{"formula": "Ni2Bi2Se5", "sg": "Cm", "xc": "ML-r2SCAN+rVV10", "cohesive energy [eV/atom]": 3.51}
{"formula": "Mg₅Se₃S₂", "sg": "I4/mmm", "xc": "ML-r2SCAN+rVV10", "cohesive energy [eV/atom]": 3.88}
{"formula": "CaAs₈Pt₃Rh₆Au₂", "sg": "C2/m", "xc": "ML-r2SCAN", "cohesive energy [eV/atom]": 4.60}
{"formula": "La₂YSi₂GePt₃", "sg": "R3̄m", "xc": "ML-r2SCAN", "cohesive energy [eV/atom]": 5.89}
{"formula": "Sr₃ZrF₁₀", "sg": "P4̄", "xc": "ML-r2SCAN", "cohesive energy [eV/atom]": 5.62}
{"formula": "RbGa3F8", "sg": "P4/nmm", "xc": "ML-r2SCAN+rVV10", "cohesive energy [eV/atom]": 4.15}
{"formula": "La₅TeSi₂", "sg": "I4/mmm", "xc": "ML-r2SCAN", "cohesive energy [eV/atom]": 4.79}
{"formula": "Ta₄Mo₃Ir", "sg": "Pmmm", "xc": "ML-r2SCAN", "cohesive energy [eV/atom]": 7.35}
{"formula": "PZnS", "sg": "P3m1", "xc": "ML-r2SCAN+rVV10", "cohesive energy [eV/atom]": 3.23}
{"formula": "Fr₆K₃TmMn₃C₁₈N₁₉", "sg": "R3̄", "xc": "ML-r2SCAN", "cohesive energy [eV/atom]": 5.32}
{"formula": "TlO₂", "sg": "P2₁/c", "xc": "ML-r2SCAN", "cohesive energy [eV/atom]": 2.98}
{"formula": "Ti₂Nb₆Mo", "sg": "P1̄", "xc": "ML-r2SCAN", "cohesive energy [eV/atom]": 5.99}
{"formula": "AlGeAsO6", "sg": "P42nm", "xc": "ML-r2SCAN", "cohesive energy [eV/atom]": 5.12}
{"formula": "K₅Be₃ZnAs₃P", "sg": "P6̄m2", "xc": "ML-r2SCAN+rVV10", "cohesive energy [eV/atom]": 2.87}
{"formula": "Pt2Zn8Al", "sg": "C2/m", "xc": "ML-r2SCAN", "cohesive energy [eV/atom]": 2.70}
{"formula": "CaCo₂Be₂", "sg": "I4/mmm", "xc": "ML-r2SCAN", "cohesive energy [eV/atom]": 3.75}
{"formula": "Sr12Li3CuTe5As6", "sg": "C2", "xc": "ML-r2SCAN+rVV10", "cohesive energy [eV/atom]": 3.83}
{"formula": "CsPuSnSe₃", "sg": "P2₁/m", "xc": "ML-r2SCAN+rVV10", "cohesive energy [eV/atom]": 4.04}
{"formula": "CsTaTeO6", "sg": "P42nm", "xc": "ML-r2SCAN", "cohesive energy [eV/atom]": 5.18}
{"formula": "La₃Y₆CuPd₄", "sg": "P2₁/m", "xc": "ML-r2SCAN", "cohesive energy [eV/atom]": 4.61}
{"formula": "Au5AsN3", "sg": "Pnma", "xc": "ML-r2SCAN", "cohesive energy [eV/atom]": 3.49}
{"formula": "N₅P", "sg": "P6̄2m", "xc": "ML-r2SCAN", "cohesive energy [eV/atom]": 4.19}
{"formula": "Fe₂CoZnBe₄", "sg": "P4/mmm", "xc": "ML-r2SCAN", "cohesive energy [eV/atom]": 3.95}
{"formula": "Ba₄Ca₄AlInAu", "sg": "Pmm2", "xc": "ML-r2SCAN", "cohesive energy [eV/atom]": 2.67}
{"formula": "AsIrSe₄", "sg": "Pmn2₁", "xc": "ML-r2SCAN+rVV10", "cohesive energy [eV/atom]": 3.80}
{"formula": "La6Yb2ScPdPt2", "sg": "Cmcm", "xc": "ML-r2SCAN", "cohesive energy [eV/atom]": 4.62}
{"formula": "Ti₃Cu₁₂GeS₁₂", "sg": "P4̄2m", "xc": "ML-r2SCAN+rVV10", "cohesive energy [eV/atom]": 4.40}
{"formula": "AgRb₂Ge₂Si₃P₆", "sg": "Pnna", "xc": "ML-r2SCAN", "cohesive energy [eV/atom]": 3.63}
{"formula": "α-Eu₂GeS₄", "xc": "ML-r2SCAN+rVV10", "cohesive energy [eV/atom]": 4.62}
{"formula": "Ir₄Ga₈B", "sg": "I4₁/acd", "xc": "ML-r2SCAN", "cohesive energy [eV/atom]": 4.88}
{"formula": "Rb3NpSn2S6", "sg": "C2/m", "xc": "ML-r2SCAN+rVV10", "cohesive energy [eV/atom]": 3.98}
{"formula": "tetragonal SrNbO₃", "xc": "ML-r2SCAN", "cohesive energy [eV/atom]": 6.47}